Estimated by a model fitted to DFT

Formula, Theory, Remark, Work of separation [J/m²]
interface between Pd(001) and YPO4(100), estimated r2SCAN+rVV10, this method failed a lab check: a work of adhesion's change between two substrates, 0.92